Surrogate-model predictions

Within estimated r2SCAN+rVV10, a cubic HfN(100)/hexagonal Hf(0001) junction is found to have a work of separation of 2.97 J/m².